Sr2Au4InGe3 (space group P4_2/mmc, tetragonal) by ML-r²SCAN → K0 78 GPa
VPd5In2 (space group P4/nmm) by ML-r²SCAN → K0 152 GPa